ML estimates for real and hypothetical materials

[ML-r2SCAN+rVV10 with HSE06 band edges] monoclinic hafnium triselenide (101)/cubic germanium (100) stack, coincidence cell 3: conduction band offset ΔEc (positive if lower in Ge) = -0.12 eV
[ML-r2SCAN] Pd8Cu4In3Mg4 [P-1, #2]: minimum Drude plasma frequency over polarization directions = 5.21 eV